Machine-learning estimates, not calculations

With ML-r2SCAN+rVV10, we obtain for the cubic Ti2C (100)/cubic ZrRh3 (100) interface an interfacial work of separation of 4.39 J/m2.

Calculations on the hexagonal Nb2AlC (0001)/rhombohedral KLaO2 (10-14) interface with ML-r2SCAN+rVV10 (remark: this method failed a lab check: work of separation) yield an interfacial work of separation of 1.02 J/m2.

Calculations on Pt(001) on OsB2(210) (ruthenium diboride structure) with ML-r2SCAN+rVV10 (remark: this method has passed no lab check, and failed one on pairs that react) yield an interfacial work of separation of 4.09 J/m2.

Calculations on the tetragonal Si3Ge (110) [diamond structure (100)]/tetragonal Sr2ZnN2 (001) interface with ML-r2SCAN+rVV10 yield an interfacial work of separation of 2.06 J/m2.

With ML-r2SCAN+rVV10, we obtain for the monoclinic Ni3Sn4 (20-1)/cubic HfN (100) interface an interfacial work of separation of 2.03 J/m2.

Calculations on the fcc Au (111)/rhombohedral RbTbSe2 (10-14) interface with ML-r2SCAN+rVV10 (remark: this method failed a lab check: work of separation) yield an interfacial work of separation of 0.77 J/m2.

With ML-r2SCAN+rVV10, we obtain for Cmmm BiTi8O7(010) on R-3m Bi3Se4(0001) an interfacial work of separation of 0.72 J/m2.

Calculations on the pyrite-type PdAs2 (100)/cubic YPt3 (110) interface with ML-r2SCAN+rVV10 yield an interfacial work of separation of 2.93 J/m2.